Surrogate-model predictions

We ran estimated r²SCAN+rVV10 on Fd-3m Ge(110)/Fm-3m Li2Te(111) and found that its work of interfacial separation is 0.45 J/m^2.
When Fm-3m NiSi2(110)/P-6m2 LiPd(10-11) is calculated with estimated r²SCAN+rVV10, the work of interfacial separation is 2.53 J/m^2.
When Fm-3m HfC(100)/P-3m1 SrMg2As2(0001) is calculated with estimated r²SCAN+rVV10 (remark: this method failed a lab check: work of separation), the work of interfacial separation is 0.89 J/m^2.
We ran estimated r²SCAN+rVV10 on Fm-3m Al(110)/F-43m CdSe(110) (remark: this method failed a lab check: work of separation) and found that its work of interfacial separation is 0.72 J/m^2.
When WO3(001) (monoclinic tungsten trioxide structure) covered by Cu(001) is calculated with estimated r²SCAN+rVV10 (remark: this method failed a lab check: a work of adhesion's change between two substrates), the work of separation (WoS) is 0.88 J/m^2.
We ran estimated r²SCAN+rVV10 on P-421c Pd4Se(001) on Fd-3m C(110) (remark: this method failed a lab check: work of separation) and found that its work of interfacial separation is 3.57 J/m^2.
When Pnma GdAlO3(100)/P3221 SiO2(10-10) is calculated with estimated r²SCAN+rVV10, the work of interfacial separation is 3.17 J/m^2.
We ran estimated r²SCAN+rVV10 on P63/mmc TiSe(10-10) on I4/mcm Mo5Si3(100) and found that its work of interfacial separation is 2.61 J/m^2.
When R-3m CuCrO2(11-20)/P63/mmc MoSe2(0001) is calculated with estimated r²SCAN+rVV10, the work of interfacial separation is 0.61 J/m^2.
We ran estimated r²SCAN+rVV10 on Cmcm NiB(111)/P63/mmc Re(10-10) and found that its work of interfacial separation is 4.76 J/m^2.
We ran estimated r²SCAN+rVV10 on P63/mcm Zr5Si3(10-10) on Immm Nb3B4(001) and found that its work of interfacial separation is 4.24 J/m^2.
When Pnma LaYO3(100)/P-4m2 InGaAs2(001) [zincblende (100)] is calculated with estimated r²SCAN+rVV10, the work of interfacial separation is 1.08 J/m^2.